# Properties predicted by machine learning for known or invented materials (not calculations)

Q: What does ML-r²SCAN+rVV10 give for yttrium gallium phosphorus oxide glass (Ga/(Y+Ga+P) = 0.39, P/(Y+Ga+P) = 0.19) (remark: a learned potential made the glass)?
A: The density is 4.64 g/cm³.

Task: estimate the ML-r²SCAN+rVV10 result for Se-Te-Sb glass (28 at.% Te and 14 at.% Sb, balance Se) (remark: a learned potential made the glass).
Answer: density 5.12 g/cm³

Q: What does ML-DFT-r2SCAN give for Ti-Ge-Si-B glass (10 at.% Ge, 9 at.% Si and 8 at.% B, balance Ti) (remark: a learned potential made the glass)?
A: The density is 4.67 g/cm³.

Q: What does ML-r²SCAN+rVV10 give for amorphous Sb56Ge13Te24S7 (remark: a learned potential made the glass)?
A: The density is 5.77 g/cm³.

Task: estimate the ML-r²SCAN+rVV10 result for indium aluminum silicon oxide glass (Al/(In+Al+Si) = 0.25, Si/(In+Al+Si) = 0.13) (remark: a learned potential made the glass).
Answer: density 5.47 g/cm³

Task: estimate the ML-r²SCAN+rVV10 result for amorphous Ag67Si33 oxide (remark: a learned potential made the glass).
Answer: density 5.57 g/cm³

Task: estimate the ML-r²SCAN+rVV10 result for tantalum lanthanum oxide glass (Ta0.87La0.13O2.37) (remark: a learned potential made the glass).
Answer: density 7.44 g/cm³

Q: What does ML-DFT-r2SCAN give for amorphous Fe34Co35B31 (remark: a learned potential made the glass)?
A: The density is 7.59 g/cm³.

Q: What does ML-r²SCAN+rVV10 give for Se-Sb-Te-S glass (17 at.% Sb, 11 at.% Te and 6 at.% S, balance Se) (remark: a learned potential made the glass)?
A: The density is 4.79 g/cm³.

Q: What does ML-r²SCAN+rVV10 give for aluminum boron silicon oxide glass (B/(Al+B+Si) = 0.31, Si/(Al+B+Si) = 0.13) (remark: a learned potential made the glass)?
A: The density is 2.63 g/cm³.

Task: estimate the ML-r²SCAN+rVV10 result for amorphous Ta45Ni28Si27 oxide (remark: a learned potential made the glass).
Answer: density 5.77 g/cm³

Task: estimate the ML-r²SCAN+rVV10 result for magnesium silicon zirconium oxide glass (Si/(Mg+Si+Zr) = 0.36, Zr/(Mg+Si+Zr) = 0.06) (remark: a learned potential made the glass).
Answer: density 3.05 g/cm³